Values estimated by a neural network for real and hypothetical materials.

crystal  theory  remark  contact angle θ [degrees]
lead(111) on calcium hexaboride-structured yttrium hexaboride (111)  ML-r2SCAN+rVV10  this method failed a lab check  47
cobalt(0001) on calcite-structured magnesium carbonate (10−14)  ML-r2SCAN+rVV10  this method failed a lab check  140
TiN(001) on ZrC(001) (rock salt structure)  ML-r2SCAN+rVV10  this method failed a lab check  103
Cu3Au(111) on B-ended TiB2(0001) (aluminium diboride structure)  ML-r2SCAN+rVV10  this method failed a lab check  0
lead(111) on O-ended delafossite-structured PtCoO2(01−11)  ML-r2SCAN+rVV10  this method failed a lab check  0
Sb(0001) on CoSi(001) (FeSi structure)  ML-r2SCAN+rVV10  this method failed a lab check  1
cobalt aluminide (110) on N-ended δ-MoN-structured molybdenum mononitride (11−20)  ML-r2SCAN+rVV10  this method failed a lab check  97
cadmium(0001) on wurtzite-structured gallium nitride (10−10)  ML-r2SCAN+rVV10  this method failed a lab check  1
CuZn(110) on andalusite-structured Al2SiO5(101)  ML-r2SCAN+rVV10  this method failed a lab check  127
chromium(110) on rhombohedral MoB2-structured molybdenum diboride (10−14)  ML-r2SCAN+rVV10  this method failed a lab check  71
scandium trialuminide (111) on FeB-structured titanium monoboride (210)  ML-r2SCAN+rVV10  this method failed a lab check  6
zinc(0001) on titanium dioxide (001) (brookite type)  ML-r2SCAN+rVV10  this method failed a lab check  89
tantalum(110) on litharge-structured tin monoxide (001)  ML-r2SCAN+rVV10  this method failed a lab check  115
titanium nitride (001) on W-ended CuAl2-structured ditungsten boride (001)  ML-r2SCAN+rVV10  this method failed a lab check  38
lanthanum(111) on titanium disilicide (111) (C54 type)  ML-r2SCAN+rVV10  this method failed a lab check  0
titanium(0001) on S-ended 211 MAX-structured Ti2SC(0001)  ML-r2SCAN+rVV10  this method failed a lab check  53
hafnium(0001) on Mo-ended tungsten carbide-structured molybdenum monocarbide (0001)  ML-r2SCAN+rVV10  this method failed a lab check  1
AgMg(110) on MoC(10−10) (tungsten carbide structure)  ML-r2SCAN+rVV10  this method failed a lab check  0
bismuth(0001) on N-ended ε-Fe2N-structured ditantalum nitride (0001)  ML-r2SCAN+rVV10  this method failed a lab check  48
iridium(001) on rock salt-structured niobium carbide (110)  ML-r2SCAN+rVV10  this method failed a lab check  60
nickel(001) on rock salt-structured hafnium nitride (110)  ML-r2SCAN+rVV10  this method failed a lab check  69
silver(111) on Ti-ended 312 MAX-structured titanium silicon carbide (0001)  ML-r2SCAN+rVV10  this method failed a lab check  0
sodium(110) on MoSi-ended W5Si3-structured pentamolybdenum trisilicide (110)  ML-r2SCAN+rVV10  this method failed a lab check  0
Rh(111) on Zr-ended CaZrO3(010) (orthorhombic perovskite structure)  ML-r2SCAN+rVV10  this method failed a lab check  112